1. BaCO₃(101)/SrBi₂Ta₂O₉(100): ML-r2SCAN+rVV10 (remark: this method failed a lab check) work of separation 0.80 J m⁻²
2. Co2 Cu2 Ga1 Mn1 O8 (space group R3̄m): ML-HSE predicted band gap 0.97 eV
3. ScGaAl2 (space group P4/mmm): ML-r²SCAN shear modulus G 71 GPa
4. CaPS4 (space group P-1): ML-r2SCAN+rVV10 m_e* 1.70 m_0
5. K3Er2Cl9 (space group R-3c): ML-r2SCAN and r2SCAN+rVV10 static dielectric constant ε_0 7.3
6. Pd3P2S8 (space group P-3m1), N on S's site: ML-HSE (remark: further charges may be stable) transition level ε(0/−) measured from the VBM 1.11 eV
7. Be2V3Sb3F34 (space group R3m): ML-r2SCAN+rVV10 effective mass of a hole (m*_h) 30.1 m_0
8. Al2 As4 Sr3 (space group C2/c), point defect Cr_Al, in the growth environment that most promotes this defect: ML-r2SCAN+rVV10 with HSE06 band edges (remark: further charges may be stable) midgap formation energy 0.49 eV